ordered Cd₀.₈Zn₀.₂S in No. 186, Cd self-interstitial (Cdᵢ), in the growth that favours it most by ML-r²SCAN with HSE06 band edges (remark: further charges may be stable) -> defect formation energy with E_F halfway between the VBM and CBM 0.98 eV
lanthanum vanadate (LaVO₄) in No. 63, vanadium-on-La antisite, in the growth that favours it most by ML-r²SCAN with HSE06 band edges (remark: further charges may be stable) -> defect formation energy with E_F halfway between the VBM and CBM 1.53 eV